Estimates from a network trained on simulations for materials that may not exist (not calculations).

hexagonal ThAg2(0001) surface (No. 191) by ML-r2SCAN+rVV10 → work function Φ 3.8 eV
Mg3Al (I4/mmm), (101) surface by ML-r²SCAN → work function Φ 3.7 eV